| compound | theory | remark | interface separation energy [J/m^2] |
|---|---|---|---|
| MgO(100) deposited on CdSnAs2(100) | ML-r²SCAN+rVV10 | this method failed a lab check | 0.35 |
| Cu3Al(100) deposited on KZnF3(110) | ML-r²SCAN+rVV10 | this method failed a lab check | 0.78 |
| Pm-3m NiAl(110) on P42/nmc HgI2(001) | ML-r²SCAN+rVV10 | this method failed a lab check | 0.41 |
| BaF2(111) deposited on Ga2AsP(100) [zincblende (110)] | ML-r²SCAN+rVV10 | this method failed a lab check | 0.74 |
| AlInP2(112) [zincblende (110)] deposited on Ag2ZnSnS4(001) | ML-r²SCAN+rVV10 | this method failed a lab check | 0.54 |
| Fm-3m BaF2(111) on R-3c GaF3(0001), fit 2 | ML-r²SCAN+rVV10 | this method failed a lab check | 1.02 |
| NbGe2(10-10) deposited on LaZn5(10-10) | ML-r²SCAN+rVV10 | this method failed a lab check | 2.80 |
| Li(100) deposited on V(100) | ML-r²SCAN+rVV10 | this method failed a lab check | 1.70 |
| cubic NbN(100) deposited on RbTmS2(0001), fit 2 | ML-r²SCAN+rVV10 | this method failed a lab check | 0.24 |
| InGa3N4(010) [wurtzite (11-20)] deposited on VFeSb(100) | ML-r²SCAN+rVV10 | this method failed a lab check | 2.39 |
| Fdd2 TiP2S6(100) on Imma BaAg2(011) | ML-r²SCAN+rVV10 | this method failed a lab check | 1.22 |
| Al(100) deposited on BiGaO3(001) | ML-r²SCAN+rVV10 | this method failed a lab check | 1.41 |